* ScAs3S6 [P21/m, monoclinic], (100) surface, from the bulk band edges: ML-HSE06 ionisation energy 5.41 eV
* Pr6N3S4Br [Pnma, orthorhombic]: ML-r2SCAN hole effective mass mh* 2.63 m₀
* VIr3/indium phosphide (001) metal-semiconductor junction: ML-r2SCAN interfacial energy 0.84 J/m^2
* mercuric iodide (001)/vanadium pentoxide (001) interface: ML-r2SCAN+rVV10 (remark: this method failed a lab check) interface separation energy 0.15 J/m^2